Machine-learning estimates, not calculations

estimated HSE predicts that Hf migration by the interstitial mechanism in SnO [P4/nmm] (tetragonal, charge 0) has a migration barrier of 1.38 eV. estimated r²SCAN predicts that F migration by the vacancy mechanism in Au [Fm-3m] (fcc, on Au's site, paired with a vacancy of Au) has a migration barrier of 0.22 eV.